Learned estimates of DFT results (not first-principles results):

formula	symmetry	theory	formation energy from the elements [eV atom⁻¹]
Ca₉TiSn₃O₁₇	I4̄	ML-r2SCAN	-2.86
BaSrPd₄F₁₂	Amm2	ML-r2SCAN	-2.31